Surrogate-model predictions

Fm-3m Rb2SnCl6(110) on I4/mcm CsN3(110) by estimated r²SCAN+rVV10 => ideal work of separation (W_sep) 0.12 J m-2
body-centered cubic Mo(100) on body-centered cubic Ta(100) by estimated r²SCAN+rVV10 => ideal work of separation (W_sep) 5.38 J m-2
Ga(010) bonded to BaO-terminated BaZrO3(001) by estimated r²SCAN+rVV10 (remark: this method failed a lab check: a work of adhesion's change between two substrates) => separation work 0.83 J m-2
Ir(111) bonded to LaGaO3(010) by estimated r²SCAN+rVV10 (remark: this method failed a lab check: a work of adhesion's change between two substrates) => separation work 2.21 J m-2
hexagonal WC(10-10) on tetragonal Ba3SiO5(001) by estimated r²SCAN+rVV10 (remark: this method failed a lab check: work of separation) => ideal work of separation (W_sep) 0.82 J m-2
B1 ThSe(100) on cubic LaB6(111) by estimated r²SCAN+rVV10 => ideal work of separation (W_sep) 1.52 J m-2
cubic LaPt2(100) on orthorhombic GdScO3(001) by estimated r²SCAN+rVV10 (remark: this method failed a lab check: work of separation) => ideal work of separation (W_sep) 1.89 J m-2
hexagonal LaGa2(10-12) on orthorhombic ScSi(010) by estimated r²SCAN+rVV10 => ideal work of separation (W_sep) 1.79 J m-2
Hf(0001) bonded to YF3(111) by estimated r²SCAN+rVV10 (remark: this method failed a lab check: a work of adhesion's change between two substrates) => separation work 1.3 J m-2
I4mm BaSrTi2O6(110) [perovskite (100)] on Pnma SrHfO3(001) by estimated r²SCAN+rVV10 => ideal work of separation (W_sep) 1.65 J m-2
cubic SrMg(100) on tetragonal LaOF(101) by estimated r²SCAN+rVV10 (remark: this method failed a lab check: work of separation) => ideal work of separation (W_sep) 0.81 J m-2
tetragonal Nb5Te4(100) on trigonal Sb2Te(0001) by estimated r²SCAN+rVV10 => ideal work of separation (W_sep) 0.22 J m-2